Read every value below as a machine-learned estimate of what the stated method would give, not as a calculation or measurement. Some random noise has been added.

In ML-hybrid DFT (HSE06), the incremental interstitial binding energy associated with interstitial N bound to a cluster of four N substituted next to a vacancy in diamond cubic elemental silicon (remark: all defects neutral) is 1.8 eV.
Entry for the complex formed by a nitrogen atom occupying a germanium lattice site and an aluminum atom occupying a germanium lattice site in zincblende SiGe (ordered alloy): ML-hybrid DFT (HSE06) association energy (neutral defects, positive if bound) = 1.0 eV.
The ML-hybrid DFT (HSE06) data give the binding energy (positive means attraction) for neutral defects for a pair made of a Ga substitutional and Cu in an interstitial position in α-Ge as 0.95 eV.
The ML-hybrid DFT (HSE06) neutral-interstitial binding energy for diamond-cubic Ge (Fd-3m) containing a single Ta interstitial attached to a vacant site bordered by two Se in substitutional positions is about 2.58 eV.
Based on ML-hybrid DFT (HSE06), the binding energy for neutral defects (positive if bound) for the $\mathrm{Hf_{i}}$–$\mathrm{Zr_{i}}$ pair in diamond-cubic Ge is estimated at about 1.6 eV.
Within ML-hybrid DFT (HSE06), the cluster binding energy (isolated neutral vacancy and dopants minus the neutral cluster) for the vacancy-dopant cluster Zn2BV in diamond-cubic Ge (Fd-3m) comes to 2.2 eV.
This section concerns substitutional vanadium on the Si site next to the Pd interstitial in zinc blende Si0.5Ge0.5 (an ordered alloy), whose E_bind (neutral pair from neutral constituents, positive means attraction) in ML-hybrid DFT (HSE06) is 0.99 eV.
Here the binding energy Eb for neutral pair from neutral constituents (> 0 is attractive) for a gold substitutional adjacent to a gold substitutional in Ge is given by ML-hybrid DFT (HSE06) as about 0.5 eV.
For the (S_Ge–F_Ge) defect complex in zinc-blende Si0.5Ge0.5 (ordered alloy), the ML-hybrid DFT (HSE06) binding energy (positive if they attract) (between neutral defects) is 1.63 eV.
